Values estimated by a neural network for real and hypothetical materials

With ML-r²SCAN, we obtain for Sc4N3H3 in C2/m an elastic constant C13 of 66 GPa.
With ML-r²SCAN, we obtain for Pt15Pd6Cu11Al2Zr2 in Cmmm an elastic constant C13 of 181 GPa.
With ML-r²SCAN, we obtain for Sc4As2SAt in P2/m an elastic constant C13 of 50 GPa.
With ML-r²SCAN, we obtain for ErYCN2O2 in P2_1/c an elastic constant C13 of 91 GPa.
Calculations on the strontium titanium iridium oxide SrTi2IrO8 in Cmmm with ML-r²SCAN yield an elastic constant C13 of 119 GPa.
With ML-r²SCAN, we obtain for Ti3Se4 in C2/m an elastic constant C13 of 40 GPa.
With ML-r²SCAN, we obtain for the Ca-Sc-Al-Zn compound Ca4ScAl4Zn3 in P2/c an elastic constant C13 of 27 GPa.
Calculations on the zirconium scandium zinc germanide ZrScZn2Ge2 in P-3m1 with ML-r²SCAN yield an elastic constant C13 of 60 GPa.
With ML-r2SCAN+rVV10, we obtain for Zr3SbS4O4 in R-3m an elastic constant C13 of 25 GPa.
Calculations on Fe7Cu2 in C2/m with ML-r²SCAN yield an elastic constant C13 of 107 GPa.
Calculations on Ta5Mn4Zr in P4/mmm with ML-r²SCAN yield an elastic constant C13 of 126 GPa.
Calculations on the lithium cobalt oxide LiCo2O4 in C2/c with ML-r2SCAN+U yield an elastic constant C13 of 78 GPa.
Calculations on the Rh-Ga-Sn compound Rh5Ga4Sn in P-1 with ML-r²SCAN yield an elastic constant C13 of 147 GPa.
Calculations on Sm3TmZn4Co3Si9Pd in Pbam with ML-r²SCAN yield an elastic constant C13 of 70 GPa.
With ML-r²SCAN, we obtain for KSbSeCl2 in Cmcm an elastic constant C13 of 14 GPa.
Calculations on SrC3 in P63/mmc with ML-r2SCAN+rVV10 yield an elastic constant C13 of 7 GPa.